Estimates for ideal, clean interfaces

ML-predicted r²SCAN+rVV10 gives P63/mmc TaS2(0001) on P-62m Pd2Ge(11-21) a work of separation of 1.09 J/m².